Machine-learning estimates, not calculations

Compound	Symmetry	Case	Method	Result
alpha-Al2O3	R-3c	Li on Al's site next to N on O's site	estimated hybrid DFT (HSE06)	binding energy (positive if they attract) (Li_Al(0) + N_O(+1) → Li_Al–N_O(+1)) 3.28 eV
wurtzite GaN	-	Br_N-Nᵢ complex	estimated hybrid DFT (HSE06)	binding energy (positive if they attract) (Br_N(+2) + N_i(-1) → Br_N–N_i(+1)) 1.32 eV